KBrO3(11-20) (R3m)/CaMg2As2(10-11) (P-3m1) interface, fit 2
functional: ML-r²SCAN+rVV10 with HSE06 band edges
VBM of KBrO3 relative to CaMg2As2: -3.92 eV